Calculated results with some random noise added

{"compound": "monoclinic HfO2", "system": "Sn_Hf-Cu_i complex", "method": "approximate HSE06", "+1/-1 thermodynamic level below the CBM [eV]": 1.67}
{"compound": "ZnTe", "space_group": "F-43m", "system": "-1 state of diffusing H interstitials, zinc-blende", "method": "approximate r2SCAN", "migration barrier (in all three dimensions) [eV]": 1.06}
{"compound": "alpha-Al2O3", "space_group": "R-3c", "system": "Mg_Al-H_i complex", "method": "approximate HSE06", "binding energy evaluated at mid-gap [eV]": 0.82}
{"compound": "c-BN", "system": "beryllium substituting for boron next to magnesium replacing a boron atom", "method": "approximate HSE06", "binding energy (positive if they attract) (Be_B(-1) + Mg_B(-1) → Be_B–Mg_B(-2)) [eV]": -0.43}
{"compound": "rutile SnO2", "space_group": "P42/mnm", "system": "single Sn vacancy and one Nb atom in place of a host Sn atom on neighbouring sites", "method": "approximate HSE06", "remark": "Nb_Sn–v_Sn can rearrange into a lower defect; v_Sn(-4) may not be converged; v_Sn can rearrange into a lower defect", "binding energy (positive if they attract) (Nb_Sn(+1) + v_Sn(-4) → Nb_Sn–v_Sn(-3)) [eV]": 3.3}
{"compound": "ZnSe", "space_group": "F-43m", "system": "mobile interstitial Cl, q = +1, zinc-blende", "method": "approximate r2SCAN", "migration barrier (in all three dimensions) [eV]": 0.35}
{"compound": "rutile GeO2", "space_group": "P42/mnm", "system": "1NN complex of substitutional Si on the Ge site with Ga on the Ge sublattice", "method": "approximate HSE06", "binding energy with the Fermi level at the conduction band's bottom [eV]": 0.28}
{"compound": "hexagonal La2O3", "system": "complex of Y occupying one La site and substitutional Hf on the La site at nearest-neighbour separation", "method": "approximate HSE06", "remark": "a level of Hf_La(0) may be missing", "energy gain upon Hf_La(0) + Y_La(0) → Hf_La–Y_La(0) [eV]": -0.33}
{"compound": "hafnon (HfSiO4)", "system": "first-neighbour pair formed by Al on the Si sublattice and Al at a site normally held by Si", "method": "approximate HSE06", "remark": "the host may rearrange around Al_Si–Al_Si(+2); the host may rearrange around Al_Si–Al_Si(+1)", "location of ε(+2/+1) above the valence band edge [eV]": -0.22}
{"compound": "4H-silicon carbide", "space_group": "P6₃mc, no. 186", "system": "Si-site vanadium next to Si-site Ge", "method": "approximate HSE06", "binding energy (positive means attraction) for Fermi level at the valence band maximum [eV]": -0.14}
{"compound": "wurtzite GaN", "system": "diffusing W interstitials in charge state +3, unpaired electrons: 1", "method": "approximate HSE06", "migration barrier (within the (0 0 1) plane) [eV]": 1.6}
{"compound": "LiTaO3", "space_group": "R3c", "system": "interstitially diffusing Zr [+4], rhombohedral", "method": "approximate r2SCAN", "remark": "The r2SCAN search in the smaller supercell gave a path whose top lies 0.2 eV above this path's highest saddle in that same cell; In r2SCAN the search met a form with two or more host atoms on other elements' sites, 1.7 eV under the path's top", "migration barrier (in all three dimensions) [eV]": 3.87}
{"compound": "GaAs", "system": "interstitially diffusing Cr with charge +1, zinc-blende, unpaired electrons: 5", "method": "approximate r2SCAN", "migration barrier (in all three dimensions) [eV]": 0.41}
{"compound": "Hf0.5Zr0.5O2 in hafnia's polar orthorhombic form, with Hf and Zr in alternate (001) planes", "system": "nearest-neighbor pair of a H atom at an interstitial site and a missing Zr atom", "method": "approximate HSE06", "remark": "v_Zr can rearrange into a lower defect", "complex binding energy with E_F at mid-gap [eV]": 2.48}
{"compound": "crystalline InGaZnO4, with Ga and Zn ordered in rows", "system": "nearest-neighbour pair of Al substituting for Zn and Ga on the Zn sublattice", "method": "approximate HSE06", "neutral binding energy [eV]": -0.34}
{"compound": "zinc-blende InP", "space_group": "F-43m", "system": "C on P's site next to Zn on In's site", "method": "approximate HSE06", "neutral binding energy [eV]": -0.37}